Machine-learned estimates follow: all values approximate what the named method would give, and none is a calculation or measurement. Some random noise has been added.

For a substitutional Be atom paired with Li at a site normally held by Si at nearest-neighbour distance in silicon, we find the ML-estimated HSE06 neutral-pair binding energy (positive when the pair is more stable than its separate neutral parts) to be 1.9 eV.
In this work, the minimum segregation energy (interface minus semiconductor interior, at the most favourable site) for TiN on Ge(110) with Be occupying one Ge site at the interface (remark: an idealized interface) at the ML-estimated r2SCAN level is -0.5 eV.
System: MgAl2O4(001) (spinel structure) covered first with 8.4e14 F atoms per square centimetre and then with RuAl(110) (remark: this method failed a lab check: a work of adhesion's change between two substrates); functional: ML-estimated r2SCAN+rVV10; relaxed work of separation (impurity left on the energetically preferred surface): 0.7 J/m².
ML-estimated HSE06 predicts the pair stabilization energy (energy saved by combining two neutral defects into a neutral complex) for the Mo-on-Ge substitution next to Mn at an interstitial site in germanium to be 2.65 eV.
Method: ML-estimated HSE06; property: neutral binding energy (referenced to the two isolated neutral defects, positive if pairing is favoured); structure: the P_Si substitutional defect immediately neighbouring La on the Ge sublattice in SiGe, ordered as zinc blende (the real alloy is random); value: 2.15 eV.
For the pair binding energy (neutral charge states, negative if unbound) for P occupying one N site immediately neighbouring the Nb_B substitutional defect in bulk hexagonal BN, the ML-estimated HSE06 value is about 1.8 eV.
Our ML-estimated HSE06 estimate of the neutral-state binding energy for one Br atom in place of a host S atom and Se substituting for S side by side in ZnS (F-43m) is about 0.44 eV.
